FeGaO6Te (P-31c, #163), (0001) surface plane | ML-r²SCAN | valence band maximum below the vacuum level: 8.1 eV
gallium nitride (10-10) contacted by AuSn | ML-r2SCAN with HSE06 band edges (remark: this method failed a lab check) | barrier height ΦBn: 1.0 eV
P-4m2 AlGaAs2(001) [zincblende (100)] on top of Pm-3m potassium magnesium hydride (100) | ML-r2SCAN+rVV10 with HSE06 band edges | valence band offset of the film with respect to the substrate: 1.6 eV
AsNa2S3 (C2/m, #12) | ML-r²SCAN | r2SCAN electronic dielectric constant: 4.0
SrIn2Bi2 (Cmcm) | ML-r2SCAN+rVV10 | enthalpy of formation: -0.4 eV atom⁻¹
iridium(100)/ML indium monoselenide junction | ML-r2SCAN+rVV10 with HSE06 band edges (remark: this method failed a lab check) | barrier height ΦBn: 0.8 eV
Zn0.6875Hg0.3125Se/magnesium sulfide heterojunction, pseudomorphic on Zn0.625Cd0.375Se(001) | ML-HSE06 + spin-orbit coupling (remark: this method failed a lab check) | valence band offset of the first layer with respect to the second layer: 1.7 eV
Ac2Mg4ScTiO11 (P-1) | ML-r2SCAN+U | rigidity modulus: 62 GPa
Ca3AlP3 (P21/c) | ML-r2SCAN+rVV10 | bulk modulus B: 56 GPa
CdAlSbTe (R3m), Be on Al's site | ML-r2SCAN+rVV10 with HSE06 band edges (remark: further charges may be stable) | (+/0) charge transition level above the VBM: 0.0 eV
TiMn3Co14Ir (P4/mmm) | ML-r²SCAN | enthalpy of formation: -0.1 eV atom⁻¹
C4PtSc3 (Immm, #71), (013) surface plane | ML-r²SCAN | WF: 3.3 eV
Ca2Zn3Al4Si (P-1) | ML-r²SCAN | plasma energy: 4.3 eV
CuGeNd3S7 (P63, #173), (10-10) surface plane, from the bulk band edges | ML-r²SCAN (remark: 4f levels left out) | valence band maximum below the vacuum level: 5.6 eV
Sr11Lu24CdO48 (Imm2) | ML-HSE | estimated band gap: 4.4 eV
Fm-3m strontium selenide (100) on top of Im-3m niobium(100) | ML-r2SCAN+rVV10 (remark: this method failed a lab check) | work of separation: 1.3 J m⁻²